Machine-learning estimates, not calculations

Within ML-predicted r²SCAN+rVV10, an Al(111) coating on Ti-terminated tetragonal perovskite-structured PbTiO3(100) (remark: this method failed a lab check: a work of adhesion's change between two substrates) is found to have a W_sep of 1.3 J/m².
monoclinic InTaO4(010)/tetragonal Ba2OTe(001) was studied in ML-predicted r²SCAN+rVV10, where its W_sep equals 1.2 J/m².
Within ML-predicted r²SCAN+rVV10, tetragonal Ta3B2(100)/orthorhombic KAuO2(011) (remark: this method failed a lab check: work of separation) is found to have a W_sep of 4.7 J/m².
Within ML-predicted r²SCAN+rVV10, cubic RuAl(111)/cubic TbHg(110) is found to have a W_sep of 3.7 J/m².
tetragonal Mo2B(001)/tetragonal Y2BiO2(001) was studied in ML-predicted r²SCAN+rVV10, where its W_sep equals 3.3 J/m².
hexagonal LiPd(10-10)/fcc Cu(111) was studied in ML-predicted r²SCAN+rVV10, where its W_sep equals 3.1 J/m².
C2/m TaSb2(20-1) on Pm-3m TmTl(110) was studied in ML-predicted r²SCAN+rVV10, where its W_sep equals 1.8 J/m².
Within ML-predicted r²SCAN+rVV10, pyrite-type PdAs2(100)/hexagonal NbN(10-12) is found to have a W_sep of 3.3 J/m².
P-3m1 Er2O2Se(01-11) on R-3m CaCN2(01-12) was studied in ML-predicted r²SCAN+rVV10, where its W_sep equals 0.7 J/m².
hexagonal Ti(0001)/orthorhombic Sr2Si(100) was studied in ML-predicted r²SCAN+rVV10 (remark: this method failed a lab check: work of separation), where its W_sep equals 1.6 J/m².
Within ML-predicted r²SCAN+rVV10, tetragonal FePt(001)/orthorhombic Cr3C2(100) is found to have a W_sep of 5.7 J/m².
a Ce(001) coating on CuAl2-structured Mo2B(101) was studied in ML-predicted r²SCAN+rVV10 (remark: this method has passed no lab check, and failed one on pairs that react), where its W_sep equals 3.7 J/m².